Estimates for ideal, clean interfaces

Calculations on hexagonal Hf5Si3(0001) with a hexagonal NbB2(0001) overlayer with ML-predicted r²SCAN+rVV10 yield a work of separation of 5 J/m2.
With ML-predicted r²SCAN+rVV10, we obtain for the HfSi(210)/Ag(001) interface (remark: this method has passed no lab check, and failed one on pairs that react) a work of separation of 2.2 J/m2.
With ML-predicted r²SCAN+rVV10, we obtain for SiC(111)A [F-43m] with a hexagonal Ti2AlN(0001) overlayer (remark: this method failed a lab check: work of separation) a work of separation of 5.2 J/m2.
Calculations on Pnma TiB(001) on Fm-3m Pt(110) with ML-predicted r²SCAN+rVV10 yield a work of separation of 5.5 J/m2.
Calculations on orthorhombic Cu2SnTe3(010) with a cubic TiN(100) overlayer with ML-predicted r²SCAN+rVV10 yield a work of separation of 0.6 J/m2.
With ML-predicted r²SCAN+rVV10, we obtain for SiO2(001) [I-42d] with a cubic LuN(100) overlayer a work of separation of 2.9 J/m2.
Calculations on Pm-3m LiTl(100) on C2/m NbAs2(20-1) with ML-predicted r²SCAN+rVV10 yield a work of separation of 1.9 J/m2.
Calculations on orthorhombic Hf3AlN(001) with a hexagonal YCo5(0001) overlayer with ML-predicted r²SCAN+rVV10 yield a work of separation of 4.1 J/m2.
Calculations on CuPd(110) on YSi(010) (CrB structure) with ML-predicted r²SCAN+rVV10 (remark: this method has passed no lab check, and failed one on pairs that react) yield a work of separation of 3.2 J/m2.
With ML-predicted r²SCAN+rVV10, we obtain for TaN(10-11) [P-6m2] with a cubic Ag(111) overlayer a work of separation of 2.9 J/m2.
Calculations on Fm-3m CsF(100) on I-42m Cu2CdGeTe4(001) with ML-predicted r²SCAN+rVV10 yield a work of separation of 0.4 J/m2.
With ML-predicted r²SCAN+rVV10, we obtain for tetragonal Ba2CaWO6(101) with a tetragonal AgAlSe2(103) overlayer a work of separation of 0.9 J/m2.